formula  space group  functional  interband ε2 (0.5 eV)
Ba3 C2 Pd7  Pmna  ML-r²SCAN  29.1